Every entry in this file is a machine-learned estimate of what the listed functional would return, not a calculated or measured result. Some random noise has been added.

The value we adopt for the ML-r2SCAN interface segregation energy (lowest-energy interface site minus semiconductor bulk site) of amorphous Ga2O3 on Si3Ge(001) with a single Te atom replacing Si at the interface (remark: an idealized interface; a learned potential made the glass) is about -0.86 eV.
If ML-r2SCAN is used for the B_Si substitutional defect at the boundary between Si(111) and a film of CoSi (FeSi type) (remark: an idealized interface), the resulting bulk-to-interface segregation energy is about -0.74 eV.
ML-r2SCAN | the V3Si/Si(110) interface with interstitial Hf (remark: an idealized interface) | segregation energy | -2.3 eV
For N at an interstitial site at the buried interface of amorphous La0.9Ga0.1O1.5-covered SiGe(001) (remark: an idealized interface; a learned potential made the glass), the best-site segregation energy (interface minus semiconductor interior) at the ML-r2SCAN level of theory is -1.84 eV.
In ML-r2SCAN, the minimum segregation energy (interface minus semiconductor interior, at the most favourable site) associated with an interstitial Cl atom where amorphous HfO2 meets Si3Ge(001) (remark: an idealized interface; a learned potential made the glass) is -4.82 eV.
Going by ML-r2SCAN, the minimum segregation energy (interface minus semiconductor interior, at the most favourable site) for the Ti2AlC/SiGe(001) interface with an interstitial F atom (remark: an idealized interface) should be -1.7 eV.
The ML-r2SCAN value of the segregation energy (final minus initial energy as the dopant leaves the semiconductor interior for the best interface site) for the Sb_Si substitutional defect at an interface site in the amorphous Si0.7Ge0.3O2/Si(001) stack (remark: an idealized interface; a learned potential made the glass) is -1.03 eV.
The ML-r2SCAN data give the bulk-to-interface segregation energy for Al on a host lattice site where amorphous HfO2 meets Si3Ge(001) (remark: an idealized interface; a learned potential made the glass) as -1.08 eV.
Evaluating the interfacial dopant segregation energy for the V5Si3 (relaxed from COD 1539602)/Ge(001) heterointerface hosting Sb substituting for Ge (remark: an idealized interface) with ML-r2SCAN gives -0.9 eV.
For reference, the ML-r2SCAN bulk-to-interface transfer energy (dopant energy at the best interface site minus that in the semiconductor) for substitutional Ga at the interface of ScSi on Si(111) (remark: an idealized interface) is -1.0 eV.
What does ML-r2SCAN give for the energy of segregation (dopant at the optimal interface site minus dopant in the semiconductor) of an interstitial F atom sitting between the Sc3Si5 film and the Si(001) surface (remark: an idealized interface)? about -1.4 eV.
If you need the interfacial dopant segregation energy for Be occupying one Ge site placed at the W-on-Ge(111) interface (remark: an idealized interface), ML-r2SCAN gives -1.2 eV.
For the energy of segregation (dopant at the optimal interface site minus dopant in the semiconductor) of the WNi4/Si(001) heterointerface hosting an extra Sc atom between lattice sites (remark: an idealized interface), ML-r2SCAN yields -2.8 eV.
